Surrogate-model predictions

Q: What does estimated HSE06 give for Ge substituting for Ga with Sb occupying one Ga site as its nearest neighbour in β-Ga2O3 [C2/m]?
A: The binding energy of the complex formed via Ge_Ga(+1) + Sb_Ga(0) → Ge_Ga–Sb_Ga(+1) is 0.06 eV.

Q: What does ML-predicted HSE06 give for the Ni_Hf-Ta_Hf pair in monoclinic HfO2?
A: The fixed-charge binding energy (q = -2) is 0.33 eV.

Q: What does ML-estimated HSE06 give for an interstitial Al atom and C occupying one Al site side by side in alpha-Al2O3 [R-3c]?
A: The binding energy for all-neutral constituents is 9.74 eV.